Estimates, from a fitted model

# ML-estimated C44 [gigapascals]; ML-estimated Debye temperature [K]
Sb0.8Bi0.2 = 28 180
ZrCO3.85S0.15 = 40 490
Be2SnS4 = 37 370
Cs3Nd8S6I3Br12 = 11 160
Fe1.5Ti1.5O4 = 54 520
PbS0.89Se0.11 = 22 190
Mn0.3CoCuMo0.7 = 100 390
Nb0.81Ta0.19 = 31 260
Y2S7Ir2 = 53 310
ScV2 = 24 280
In1.4Ge5.6Mo3 (Im-3m) = 90 370
HgPdF4 (I4/mcm) = 18 200
MnAlC2 = 130 740
Rb0.99Cd0.01 = 1.4 56
NaCdF3 (Pm-3m) = 16 320
MoC (molybdenum monocarbide) = 250 760